Machine-learning estimates for possibly hypothetical materials (not calculations).

Crystal  Symmetry  Functional  Estimated band gap [eV]
ScHI2  P6_3/mmc  ML-HSE  2.66
nickel copper oxide NiCuO2  Pna2_1  ML-G0W0 with spin-orbit coupling  1.71
Cs2K5O2Cl3  I4/mmm  ML-HSE  2.30
H19C21SNO3  P-1  ML-HSE  3.38